Machine-learning estimates, not calculations

surrogate r2SCAN+rVV10 predicts that a Pd(111)/Sn-terminated CaSnO3(010) (orthorhombic perovskite structure) stack (remark: this method failed a lab check: a work of adhesion's change between two substrates) has a work of separation (WoS) of 1.9 J m⁻².

surrogate r2SCAN+rVV10 gives Te2SO7(010) (Pmn21) covered by RbLaS2(10-14) (R-3m) a work of interfacial separation of 0.3 J m⁻².